## amorphous 23.5Lu$_2$O$_3$–42HfO$_2$–34.6ZrO$_2$ (mol%)
ML-r2SCAN results
remark: a learned potential made the glass
static relative permittivity: 18.8

## amorphous As19Sb4S77
ML-r2SCAN results
remark: a learned potential made the glass
static relative permittivity: 7.45